Source of all values: a machine-learned model estimating the named method's output, not calculations or measurements. Some random noise has been added.

Applied to Ca(111) on rock salt-type TiN(110) with a sheet density of 1.1e15 B atoms per cm² between them (remark: this method has passed no lab check, and failed one on pairs that react), surrogate r2SCAN+rVV10 gives the work of adhesion (energy per area to part the interface into relaxed surfaces, leaving the impurity where the energy is lower) as about 2.83 J/m².
The surrogate r2SCAN functional places the work of adhesion (energy per area to part the interface into relaxed surfaces, leaving the impurity where the energy is lower) for AgMg(110) on W2B(101) (CuAl2 structure) with F at a dose of 5.8e14 cm^-2 where the two meet (remark: not checked against measurements) at about 1.0 J/m2.
Property: interfacial dopant segregation energy; system: an extra Hf atom between lattice sites at the plane of contact between La5Si3 and Si(001) (remark: an idealized interface); surrogate r2SCAN value: -2.14 eV.
What does surrogate r2SCAN give for the relaxed film-substrate work of separation of Au(001) in contact with HfO2(-111) (baddeleyite structure) across an interface containing 1.0e15 S atoms per square centimetre (remark: not checked against measurements)? 0.5 J/m2.
Turning to an overlayer of Ru(0001) on Zr-ended orthorhombic perovskite-type CaZrO3(010) with 7.3e14 atoms/cm² of H at the buried interface (remark: not checked against measurements), the surrogate r2SCAN work of separation after relaxation amounts to 0.49 J/m².
Within the surrogate HSE06 approximation, the pair binding strength (energy by which the neutral pair lies below its separate neutral constituents) for the Cr_Zr substitutional defect paired with an extra Pt atom between lattice sites at nearest-neighbour distance in ZrSiO4 takes the value 6.00 eV.
The surrogate HSE06 result for the binding energy (neutral pair relative to its separate neutral parts, positive if bound) of Pt on a host lattice site and the Mo-on-Ge substitution side by side in Ge (Fd-3m) is about 1.4 eV.
Note on a single Zr interstitial at the interface of CuTe on Si(001) (remark: an idealized interface): segregation energy (negative when the best interface site is more stable than a site inside the semiconductor) with surrogate r2SCAN is -3.52 eV.
